formula & symmetry & system & method & remark & result \\
\hline
PaTa2Gd3O12 & P-1, #2 & - & ML-r²SCAN & - & formation energy per atom -3.63 eV per atom \\
amorphous BCN (atomic ratio B:C:N = 31:37:32, 3.289 g/cc) & - & - & ML-r2SCAN+rVV10 & a learned potential made the glass & Young modulus 631 GPa \\
BeMnAlBO6 (010) & P2_1/c, #14 & - & ML-r²SCAN & - & surface energy per unit area 1.45 J/m^2 \\
LaMgCu2Ge2 & P-3m1, #164 & - & ML-HSE & - & predicted electronic band gap 0.00 eV \\
BiY3O6 & C2, #5 & neutral bismuth vacancy, Bi-rich limit & ML-r²SCAN & - & formation energy 4.61 eV \\
PdHf64 (01-15) & R-3m, #166 & - & ML-r²SCAN & - & surface energy per unit area 2.09 J/m^2 \\
Sr2AuP & P21/m & Co on Au's site & an ML model of the study of a defect (r2SCAN+rVV10, against HSE06's band edges) & further charges may be stable & ΔHf of the defect at EF = E_VBM + Eg/2 in its most favorable growth limit 1.50 eV \\
Pd3ZrO8 (011) & P2_1/c, #14 & - & ML-r²SCAN & - & ionization potential 6.74 eV \\
monolayer MoSe2 on TaN(110) & - & - & ML-r2SCAN+rVV10 & - & work of adhesion W_adh for rigid separation 1.43 J/m^2 \\
amorphous La–P–Hf–Ti–O (14.5 at.% La, 12.1 at.% P, 5.4 at.% Hf, 1.7 at.% Ti and 66.3 at.% O) & - & - & ML-r2SCAN+rVV10 & a learned potential made the glass & energy of formation -3.36 eV per atom \\
Mg3Zr–a-Al2O3 interface & - & - & ML-r²SCAN & a learned potential made the glass; this method failed a lab check & EWF 3.39 eV \\
RhAuPd & P-62m & - & ML-r²SCAN & - & plasma frequency 4.44 eV \\
MgRu–a-Al2O3 interface & - & - & ML-r²SCAN & a learned potential made the glass; this method failed a lab check & EWF 3.37 eV \\
amorphous Ge28S72 & - & - & ML-r2SCAN+D3 & a learned potential made the glass & ΔEf -0.22 eV per atom \\
Zr (10-10)/ML WSi2N4 & - & - & ML-r2SCAN+rVV10 with HSE06 band edges & this method failed a lab check & electron injection barrier 0.23 eV \\
PdSiSeS2 & C2/m, #12 & - & ML-r2SCAN+rVV10 & - & conduction-band effective mass 0.55 m0 \\